Machine-learning estimates, not calculations

## tetragonal HfH2 (101) on top of rhombohedral CaCN2 (11-20)
ML-predicted r2SCAN+rVV10 results
remark: this method failed a lab check: work of separation
work of separation per unit area: 0.8 J/m^2

## trigonal Sc2C (01-11) on top of tetragonal ThOS (001)
ML-predicted r2SCAN+rVV10 results
remark: this method failed a lab check: work of separation
work of separation per unit area: 1.2 J/m^2

## rhombohedral Sb (01-15) on top of rhombohedral BaSnF6 (11-20)
ML-predicted r2SCAN+rVV10 results
remark: this method failed a lab check: work of separation
work of separation per unit area: 0.2 J/m^2

## cubic Nb3Al2C (100) on top of monoclinic SrGeO3 (10-1)
ML-predicted r2SCAN+rVV10 results
remark: this method failed a lab check: work of separation
work of separation per unit area: 1.8 J/m^2

## rhombohedral Pt3Te4 (0001) on top of trigonal Ti6O (10-10)
ML-predicted r2SCAN+rVV10 results
work of separation per unit area: 2.7 J/m^2

## Pnma ZrGe(110) on I41md NbAs(103)
ML-predicted r2SCAN+rVV10 results
work of separation per unit area: 2.2 J/m^2

## tetragonal SrNb4O6 (001) on top of hexagonal Hf2S (0001)
ML-predicted r2SCAN+rVV10 results
work of separation per unit area: 2.5 J/m^2

## hexagonal AuSn (0001) on top of rhombohedral MoS2 (0001)
ML-predicted r2SCAN+rVV10 results
remark: this method failed a lab check: work of separation
work of separation per unit area: 0.6 J/m^2